These calculated values have been blurred a little, so none is exact

approximate HSE06 predicts that a complex of a Ca substitutional on Al and a Ca substitutional on Al (CaAl–CaAl) in corundum (aluminum(III) oxide) has a (-1/-2) CTL above the VBM of 1.54 eV. approximate HSE06 gives a complex of an Y substitutional on Hf and a Sr substitutional on Hf (YHf–SrHf) in ferroelectric orthorhombic hafnium(IV) oxide (remark: the host may rearrange around Sr_Hf–Y_Hf(+2); the host may rearrange around Sr_Hf(+2)) an E_b (energy released on pairing) for Sr_Hf⁺² + Y_Hf⁰ → (Sr_Hf–Y_Hf)⁺² of -0.01 eV.